ML-r2SCAN meta-GGA gives Hf7Pt2P11 in Cmcm a formation enthalpy of -1.10 eV/atom. ML-r2SCAN meta-GGA gives a GaRe(10-14) slab in R-3m a surface energy σ of 1.71 J m-2. ML-r2SCAN meta-GGA gives a dilute W solute in Nb in Im-3m an E_sol relative to the pure solute element of -0.05 eV. ML-r2SCAN meta-GGA gives Y8C3OS3 in Cmmm an estimated energy gap of 0.00 eV. ML-r2SCAN meta-GGA gives amorphous Ga0.46Al0.33Ta0.21OxNy (N/(N+O) = 0.2) (remark: a learned potential made the glass) a ΔEf of -2.33 eV/atom. ML-r2SCAN meta-GGA gives a neutral N vacancy in ThZr2N4 in Pnma (N-rich) an energy of formation of 2.15 eV. ML-r2SCAN+rVV10 predicts that the monoclinic dicopper tin trisulfide (010)/calcium metagermanate (100) (Pm-3m) interface (remark: this method failed a lab check) has a separation work of 1.11 J m-2. ML-r2SCAN meta-GGA predicts that a neutral missing N atom (Va_N) in VSrN2 in P63/mmc (N-rich conditions) has an energy of formation of 1.92 eV. ML-r2SCAN meta-GGA predicts that LaY2Nb3O12 in C2/c has an estimated energy gap of 4.31 eV. ML-r2SCAN meta-GGA predicts that the GaRu/a-HfO2 interface (remark: a learned potential made the glass; this method failed a lab check) has an effective work function of the metal on the dielectric of 3.96 eV. ML-r2SCAN+rVV10 with HSE06 band edges predicts that cubic lithium antimonide (111) contacted by trigonal silicon ditelluride (0001) (remark: this method failed a lab check) has a Schottky barrier height for electrons of 1.21 eV. ML-HSE06 + spin-orbit coupling gives Ge0.28125Si0.71875/Hg0.3125Zn0.6875S0.9375Se0.0625, (001) orientation, at the in-plane lattice constant of Si0.5Ge0.5 (remark: this method failed a lab check) a barrier height for electrons going from Si0.71875Ge0.28125 to Hg0.3125Zn0.6875S0.9375Se0.0625 of -0.14 eV. ML-r2SCAN, quasi-harmonic to first order predicts that BiLuO2 in P4/nbm has a mean linear thermal expansion coefficient at room temperature from r2SCAN of 9.7 10⁻⁶/K. ML-HSE06 + spin-orbit coupling predicts that Ga0.125In0.875As/Ga0.8125In0.1875Sb, (001) orientation, at the in-plane lattice constant of In0.1875Ga0.8125Sb (remark: this method failed a lab check) has a barrier height for electrons going from In0.875Ga0.125As to In0.1875Ga0.8125Sb of 0.76 eV. ML-r2SCAN+rVV10 with HSE06 band edges gives gold(110)/1L-arsenene (remark: this method failed a lab check) a Schottky barrier height for electrons of 0.65 eV. ML-r2SCAN meta-GGA gives the (0001) surface of InSnTe3 in P-31m a H adsorption energy (r2SCAN) of 1.03 eV. ML-r2SCAN meta-GGA predicts that amorphous GaOxNy (N/(N+O) = 0.16) (remark: a learned potential made the glass) has an estimated electronic gap counting tail states of 2.59 eV. ML-r2SCAN meta-GGA predicts that NiZr4(PO4)6 in P-1 has an isotropic average of the lattice thermal conductivity tensor at room temperature without isotopic disorder (phonon Boltzmann equation, r2SCAN meta-GGA) of 1.83 W/(m K). ML-r2SCAN with HSE06's shift predicts that amorphous Ge54Ta30Te16 oxide (remark: a learned potential made the glass; this method failed a lab check) has an estimated Tauc gap of 4.57 eV. ML-r2SCAN+rVV10 gives BaCuSiS3 in Cmcm an average electron effective mass of 0.65 mₑ. ML-r2SCAN meta-GGA gives MgLa2Pt3 in P4/mmm a plasma frequency of 5.21 eV. ML-DFT (PBEsol) predicts that Mg9Ca3P4 in C2/m has a formation enthalpy of -0.56 eV/atom. ML-r2SCAN+U predicts that Ni2SiO5 in C2/m has an effective mass of holes of 3.9 mₑ. ML-r2SCAN meta-GGA gives Ru2CoSb in Imm2 (remark: without LO-TO splitting) a highest-frequency Γ mode without LO–TO splitting of 241 cm-1. ML-r2SCAN, quasi-harmonic to first order predicts that Mn6Li8Sr5As10 in Cm has a mean linear thermal expansion coefficient at room temperature from r2SCAN of 16.7 10⁻⁶/K. ML-r2SCAN+rVV10 predicts that amorphous Si0.8Hf0.2O2 (remark: a learned potential made the glass) has a density ρ of 3.38 g cm⁻³. ML-r2SCAN+rVV10 predicts that amorphous Si0.65Al0.35OxNy (N/(N+O) = 0.18) (remark: a learned potential made the glass) has a Young's modulus of 115 GPa. an ML model of a dielectric-dependent hybrid + spin-orbit coupling gives β-Al1.5In0.5O3/β-Al0.75In0.5Ga0.75O3 on β-Al1.5In0.25Ga0.25O3(001) (remark: this method failed a lab check) a barrier height for holes going from β-Al1.5In0.5O3 to β-Al0.75In0.5Ga0.75O3 of -0.38 eV. an ML model of a dielectric-dependent hybrid + spin-orbit coupling predicts that La0.5Bi0.5Sc0.5In0.5O3/bismuth scandate, (001) orientation, at the in-plane lattice constant of Ba0.5Pb0.5SnO3 (remark: this method failed a lab check) has a barrier height for holes going from La0.5Bi0.5Sc0.5In0.5O3 to BiScO3 of -0.09 eV. ML-r2SCAN+rVV10 gives the (20-21) surface of Au2PSe in P-6m2 a surface energy σ of 0.41 J m-2. ML-r2SCAN on a learned potential's paths gives Ga migration by the interstitial mechanism in Zr3Ga4 in Cmcm (path: the easiest) a migration barrier of 0.58 eV. ML-r2SCAN meta-GGA gives Zr8Po2Rh3Au3 in Pmm2 a K0 of 120 GPa.